Estimates, from a fitted model

# ML-estimated band gap [eV]; ML-estimated bulk modulus [GPa]
Bi<sub>2</sub>Se<sub>1.43</sub>S<sub>1.57</sub>: 0.73 40
Li2PtBr6: 1.7 19
Sr<sub>3</sub>LuB<sub>3</sub>O<sub>9</sub>: 6.3 80
NaGaSnS<sub>4</sub>: 2.8 23
LaAgSeO: 2.3 73
Sr0.95Ba0.05Br2: 6.3 26
NiC<sub>2</sub>(SP)<sub>2</sub>: 1.4 25
OS0.9W0.1: 2.8 14
Mn<sub>0.9</sub>Cd<sub>0.1</sub>SbS<sub>2</sub>Br: 1.8 33
BaHgSiSe<sub>4</sub> [Ama2]: 2.7 31
Na<sub>2.95</sub>Tl<sub>0.05</sub>PS<sub>3</sub>: 3.3 25
PrCu3Mg4O12: 1.1 140
Na<sub>2</sub>HgSe<sub>2</sub>: 1.8 28
ZnGa<sub>2</sub>SiS<sub>6</sub>: 3.6 48
Li<sub>8</sub>GeTe<sub>6</sub>: 1.4 24
Cu<sub>2.25</sub>Ag<sub>0.7</sub>SbSe<sub>4</sub>: 0.39 59